Surrogate-model predictions

| Compound | Case | Functional | E_bind (isolated defects minus complex) for As(Si)⁺¹ + V(Si)⁻¹ + e⁻ → (As(Si)–V(Si))⁻¹ [eV] |
|---|---|---|---|
| beta-SiC | As-vacancy pair (AsSi–VSi) | estimated HSE06 | 0.92 |